ML estimates for known or invented materials

Q: What does ML-HSE06 give for Dy2Tm4Ge3Pd3O18 (space group R3m) (remark: 4f levels left out)?
A: The predicted VBM–CBM gap is 2.90 eV.

Q: What does ML-r2SCAN give for a PdSi/c-BN(110) Schottky junction?
A: The energy per unit interface area is 3.60 J/m².

Q: What does an ML model of the study of adsorption in HSE06 (starting from r2SCAN's structures) give for the (110) surface of Al2GeSe (space group I-42d)?
A: The HSE06 adsorption energy of HCOO is -1.90 eV.

Q: What does ML-r2SCAN with HSE06 band edges give for a ZrNi₂Ga/ZnTe(110) Schottky junction (remark: this method failed a lab check)?
A: The n-SBH is 0.90 eV.

Q: What does ML-r2SCAN give for the (101̄1) face of zirconium vanadium carbide Zr₂VC₂ (space group No. 164)?
A: The γ_surf is 1.84 J/m².

Q: What does ML-r2SCAN give for TiSi on diamond(111)?
A: The energy per unit interface area is 2.93 J/m².

Task: estimate the ML-r2SCAN+rVV10 result for C₁₈H₁₅Cl₃O₂ (space group No. 42).
Answer: formation energy per atom -0.13 eV per atom

Task: estimate the ML-r2SCAN+rVV10 result for glassy Si₀.₈₂H₀.₁₃N₀.₀₅ (2.235 g/cc) (remark: a learned potential made the glass).
Answer: formation energy per atom 0.17 eV per atom